Machine-learning estimates, not calculations

Task: estimate the ML-r²SCAN result for tin diffusing interstitially in anatase titanium dioxide in I41/amd (net charge 0).
Answer: migration barrier 1.04 eV

Q: What does ML-predicted r²SCAN give for Pd migration by the interstitial mechanism in HfSiO4 in I41/amd (zircon-type, charge +1)?
A: The migration barrier is 0.35 eV.

Q: What does ML-estimated HSE give for Vac_Be-mediated Hf_Be diffusion in wurtzite beryllium oxide in P63mc (net charge 0)?
A: The migration barrier is 2.51 eV.

Q: What does estimated r²SCAN give for Re migration by the interstitial mechanism in ZnSe in F-43m (zinc-blende, charge +1)?
A: The migration barrier is 0.8 eV.

Q: What does surrogate r²SCAN give for silicon diffusing interstitially in fluorite-type calcium fluoride in Fm-3m (doubly negative)?
A: The migration barrier is 1.09 eV.

Task: estimate the surrogate r²SCAN result for Vac_Ga-mediated Ti_Ga diffusion in zinc blende gallium antimonide in F-43m (doubly negative).
Answer: migration barrier 1.79 eV

Task: estimate the surrogate r²SCAN result for molybdenum diffusing interstitially in zinc blende cadmium telluride in F-43m (net charge 0).
Answer: migration barrier 0.78 eV

Task: estimate the surrogate r²SCAN result for Vac_Ga-mediated Hf_Ga diffusion in zinc blende gallium phosphide in F-43m (doubly negative).
Answer: migration barrier 2.08 eV

Q: What does ML-estimated HSE give for ruthenium diffusing interstitially in monoclinic zirconia in P21/c (doubly positive)?
A: The migration barrier is 3.63 eV.

Q: What does ML-estimated r²SCAN give for N migration by the vacancy mechanism in HfO2 in Pca21 (polar orthorhombic, on O's site, paired with a vacancy of O, charge -1)?
A: The migration barrier is 2.75 eV.

Task: estimate the ML-HSE result for P migration by the vacancy mechanism in Ge in Fd-3m (diamond-cubic, on Ge's site, paired with a vacancy of Ge, charge -2).
Answer: migration barrier 1.09 eV

Q: What does surrogate HSE give for hydrogen diffusing interstitially in α-quartz silica in P3221 (singly negative)?
A: The migration barrier is 0.82 eV.

Q: What does surrogate r²SCAN give for Vac_C-mediated S_C diffusion in diamond-cubic carbon in Fd-3m (singly positive)?
A: The migration barrier is 8 eV.

Task: estimate the surrogate r²SCAN result for chromium diffusing interstitially in zinc blende ZnTe in F-43m (net charge 0).
Answer: migration barrier 0.44 eV

Q: What does ML-HSE give for copper diffusing interstitially in orthorhombic disilicon dinitride oxide in Cmc21 (singly negative)?
A: The migration barrier is 0.43 eV.

Task: estimate the ML-predicted r²SCAN result for Vac_O-mediated P_O diffusion in corundum alumina in R-3c (singly negative).
Answer: migration barrier 4.88 eV